Q: What does ML-HSE give for a substitutional Ge impurity at the P site in ordered InP<sub>0.75</sub>As<sub>0.25</sub> (space group I-42m) (remark: further charges may be stable)?
A: The (1-/0) level relative to the valence band maximum is 0.14 eV.

Q: What does ML-HSE give for a N interstitial in ScY<sub>5</sub>N<sub>6</sub> (space group C2/m) (remark: further charges may be stable)?
A: The (1-/0) level relative to the valence band maximum is 0.85 eV.

Task: estimate the ML-DD-RSH-CAM result for a substitutional Si impurity at the As site in Sn<sub>2</sub>BeMgAs<sub>4</sub> (space group I-4) (remark: further charges may be stable).
Answer: (1-/0) level relative to the valence band maximum 0.29 eV

Task: estimate the ML-HSE result for Sb on Te's site in K2Te (space group Fm-3m) (remark: further charges may be stable).
Answer: (1-/0) level relative to the valence band maximum 1.95 eV

Task: estimate the ML-r2SCAN+rVV10 with HSE06 band edges result for a P interstitial in ordered In<sub>0.875</sub>Ga<sub>0.125</sub>P (space group F-43m) (remark: further charges may be stable).
Answer: (1-/0) level relative to the valence band maximum 1.15 eV

Q: What does ML-r2SCAN with HSE06 band edges give for Ga on Cu's site in CuScGaO4 (space group P2/m) (remark: further charges may be stable)?
A: The (1-/0) level relative to the valence band maximum is 2.97 eV.

Task: estimate the ML-r2SCAN with HSE06 band edges result for a substitutional In impurity at the Al site in AlCa<sub>3</sub>P<sub>3</sub> (space group Pnma) (remark: further charges may be stable).
Answer: (1-/0) level relative to the valence band maximum 1.68 eV

Task: estimate the ML-DD-RSH-CAM result for a substitutional N impurity at the O site in calcium magnesium metasilicate (CaMgSi<sub>2</sub>O<sub>6</sub>) (space group C2/c) (remark: further charges may be stable).
Answer: (1-/0) level relative to the valence band maximum 4.26 eV

Q: What does ML-r2SCAN+rVV10 with HSE06 band edges give for a substitutional O impurity at the As site in cadmium diarsenide (CdAs<sub>2</sub>) (space group I4<sub>1</sub>22) (remark: further charges may be stable)?
A: The (1-/0) level relative to the valence band maximum is 0.87 eV.

Task: estimate the ML-HSE result for a Lu-on-Ta antisite in lutetium tantalate (LuTaO<sub>4</sub>) (space group P2/c) (remark: further charges may be stable).
Answer: (1-/0) level relative to the valence band maximum 0.94 eV

Task: estimate the ML-r2SCAN+rVV10 with HSE06 band edges result for Mo vacancy in MoO2 (space group R3m) (remark: further charges may be stable).
Answer: (1-/0) level relative to the valence band maximum 0.43 eV

Q: What does ML-r2SCAN with HSE06 band edges give for a substitutional Ti impurity at the P site in BaSi<sub>7</sub>P<sub>10</sub> (space group P1) (remark: further charges may be stable)?
A: The (1-/0) level relative to the valence band maximum is 1.18 eV.